At the ML-r2SCAN meta-GGA level, Ni3Al2B2 (No. 10) shows a resistivity × MFP, worst axis of 19.6 ×10⁻¹⁶ Ω m².
According to ML-r2SCAN meta-GGA, TiSn (No. 198) has an interband contribution to ε2 at 5 eV of 13.6.
At the ML-HSE06+SOC level, the In0.3125Ga0.6875As0.375Sb0.625/InxGa1−xAs (x = 0.8125) interface, (001) orientation, at the in-plane lattice constant of Al0.4375Ga0.5625Sb shows a predicted band gap of In0.3125Ga0.6875As0.375Sb0.625 of 0.229 eV.
At the ML-r2SCAN meta-GGA level, MnFe2S4 (No. 198) shows a bulk modulus of 39 GPa.
At the ML-r2SCAN meta-GGA level, Hf2Pd2CoSb (No. 122) shows a hole-polaron mass m_pol of 0.91 m₀.
According to ML-HSE06 hybrid DFT, Al2BiSb (I-42d) has a n_max − n_min of 0.005.
According to ML-r2SCAN meta-GGA, BaCO3 (No. 11) has a phonon free energy at 298 K of 57 meV per atom.
At the ML-r2SCAN meta-GGA level, K5Li2LaF10 (No. 62) shows a conduction-band effective mass along c of 5.9 m₀.